Task: estimate the ML-r²SCAN+rVV10 result for S10H14O (Cmc21).
Answer: effective hole mass along the crystallographic c axis 5.5 m_0

Task: estimate the ML-r2SCAN meta-GGA result for Th(PO$_4$)Br (C2/m).
Answer: effective hole mass along the crystallographic c axis 0.61 m_0